Ba₃Ga₃Ge₂ in Cmcm, #63
functional: ML-r2SCAN
unscreened Drude plasma energy: 2.24 eV

Ni3Hf3Ru in P21/m
functional: ML-r2SCAN
unscreened Drude plasma energy: 3.14 eV

Al₉CuMo₂Ru₉ in P4mm, #99
functional: ML-r2SCAN
unscreened Drude plasma energy: 4.08 eV

TaAu4Al in Cmmm
functional: ML-r2SCAN
unscreened Drude plasma energy: 4.83 eV

Sc₅Ru₄In in P4/mmm, #123
functional: ML-r2SCAN
unscreened Drude plasma energy: 5.60 eV

SrNbNiP₂ in I-4m2, #119
functional: ML-r2SCAN
unscreened Drude plasma energy: 2.68 eV

Ca2Pt8P in Amm2
functional: ML-r2SCAN
unscreened Drude plasma energy: 3.78 eV

SrLaNd₆Zn₂Pt₂ in P-3m1, #164
functional: ML-r2SCAN
unscreened Drude plasma energy: 2.31 eV

MgRh4Ga6 in P-6m2
functional: ML-r2SCAN
unscreened Drude plasma energy: 4.47 eV

ordered Ga₀.₈₇₅In₀.₁₂₅ in Fm-3m, #225
functional: ML-r2SCAN
unscreened Drude plasma energy: 10.28 eV

Ba₄LaMg₃Pt₁₂ in Im-3m, #229
functional: ML-r2SCAN
unscreened Drude plasma energy: 2.96 eV

ZrCrB in P4/nmm, #129
functional: ML-r2SCAN
unscreened Drude plasma energy: 4.42 eV

Sr₅Ga₃Sn₂Ir₅Au₁₅ in R3m, #160
functional: ML-r2SCAN
unscreened Drude plasma energy: 2.73 eV

ScSrHfFe in P4mm
functional: ML-r2SCAN
unscreened Drude plasma energy: 2.72 eV

Sn₂TiB₆ in P4mm, #99
functional: ML-r2SCAN
unscreened Drude plasma energy: 4.60 eV

Mg₆Sb₂Ge in Fm-3m, #225
functional: ML-r2SCAN
unscreened Drude plasma energy: 3.37 eV